Machine-learning estimates, not calculations

Interstitial Mn paired with La occupying one Hf site at nearest-neighbour distance in monoclinic HfO2 was studied in estimated HSE06 (remark: shallow levels aren't counted), where its transition level above valence band (+2/+1) equals 2.21 eV.